Task: estimate the ML-r2SCAN meta-GGA result for the (011) surface of AsO(PO4) [C2/c] (from the bulk band edges).
Answer: E_vac − E_CBM 6.0 eV

Q: What does ML-r2SCAN shifted to the HSE06 gap give for strontium metaborate [R3c]?
A: The no(589 nm) is 1.6.

Q: What does ML-r2SCAN+SOC give for Al(OH)2Br·2H2O [C2/c]?
A: The VB spin-splitting coefficient α is 0.000 eV Å.

Task: estimate the ML-r2SCAN+rVV10 result for Rh2RbSnSe6 [C2/c].
Answer: ρ_calc 5.8 g/cm³